Surrogate-model predictions

{"formula": "Bi3Se4(0001)/Bi2Se3(0001) interface", "xc": "estimated r²SCAN+rVV10", "remark": "this method failed a lab check: work of separation", "work of separation [J/m²]": 0.33}
{"formula": "I4/mcm W2B(101) on I4/mmm WSi2(001)", "xc": "estimated r²SCAN+rVV10", "work of separation [J/m²]": 4.71}